Rough figures, taken from calculations and perturbed at random

Formula & Symmetry & Case & Functional & Remark & Result \\
\hline
4H-silicon carbide & No. 186 & complex of a Ti substitutional on Si and a missing Si atom & approximate hybrid DFT (HSE06) & Ti_Si–v_Si(0) can rearrange into a lower defect; Ti_Si–v_Si(-1) can rearrange into a lower defect; Ti_Si–v_Si can rearrange into a lower defect & charge-state transition level (−/0) referenced to the VBM 1.14 eV \\
gallium nitride & - & complex of a C substitutional on N and an interstitial F atom & approximate hybrid DFT (HSE06) & C_N–F_i can rearrange into a lower defect & charge-state transition level (2−/0) referenced to the VBM 2.11 eV \\
beta-silicon nitride & - & complex of a Mg substitutional on Si and an interstitial H atom & approximate hybrid DFT (HSE06) & - & charge-state transition level (−/0) referenced to the VBM 0.7 eV \\
monoclinic zirconium dioxide & No. 14 & complex of a Sc substitutional on Zr and a Ta substitutional on Zr & approximate hybrid DFT (HSE06) & - & charge-state transition level (−/0) referenced to the VBM 4.78 eV \\
alpha-quartz silica & - & complex of an As substitutional on Si and a B substitutional on Si & approximate hybrid DFT (HSE06) & - & charge-state transition level (0/+) referenced to the VBM 1.13 eV \\
monoclinic hafnia & No. 14 & complex of a W substitutional on Hf and a Zr substitutional on Hf & approximate hybrid DFT (HSE06) & - & charge-state transition level (−/0) referenced to the VBM 5.6 eV \\
alpha-aluminum oxide & No. 167 & complex of a Ga substitutional on Al and a missing O atom & approximate hybrid DFT (HSE06) & - & charge-state transition level (0/2+) referenced to the VBM 2.84 eV \\
boron nitride & No. 216 & complex of a C substitutional on N and a missing N atom & approximate hybrid DFT (HSE06) & C_N–v_N can rearrange into a lower defect & charge-state transition level (0/+) referenced to the VBM 1.04 eV \\